The numbers that follow are not calculations or measurements: all are machine-learned estimates of what the specified method would give. Some random noise has been added.

The ML-estimated HSE06 functional places the trapping energy (energy released when the neutral cluster binds one more neutral interstitial) for the defect in silicon made by adding one Li atom in an interstitial position to the Se3V complex at about 1.7 eV.
The incremental binding energy (separate cluster and interstitial minus the combined complex, all neutral) obtained with ML-estimated HSE06 for germanium containing an interstitial F atom attached to the SeV cluster is 1.8 eV.
For a vacancy whose nearest neighbours include three S and one B in silicon, ML-estimated HSE06 gives the total binding energy (energy released on assembling the neutral cluster from isolated neutral defects) as 9.0 eV.
For an interstitial Cu atom next to the Li_i defect in Si (Fd-3m), the pairing energy (isolated neutral defects minus neutral pair, positive if bound) expected from ML-estimated HSE06 is 0.7 eV.
Note that the ML-estimated HSE06 neutral-state binding energy for the nearest-neighbour pair of the Zr interstitial and the Fe_Ge substitutional defect in SiGe is about 2.0 eV.
Modelling the nearest-neighbour configuration of Re on the Si sublattice and an interstitial Sc atom in SiGe with ML-estimated HSE06, one finds that the pair stabilization energy (energy saved by combining two neutral defects into a neutral complex) is about 2.10 eV.
In the case of Hf at a site normally held by Ge immediately neighbouring the Au-on-Si substitution in SiGe, ordered as zinc blende (the real alloy is random), the neutral-pair binding energy (positive when the pair is more stable than its separate neutral parts) from ML-estimated HSE06 is 0.88 eV.
What does ML-estimated HSE06 give for the trap binding energy (last interstitial only, all species neutral, positive if trapped) of a single SV defect in Ge (Fd-3m) with interstitial Cl attached? 3.0 eV.
With exchange and correlation described by ML-estimated HSE06, the pair stabilization energy (energy saved by combining two neutral defects into a neutral complex) for a defect pair in Ge with Bi substituting for Ge next to the P-on-Ge substitution is 0.08 eV.
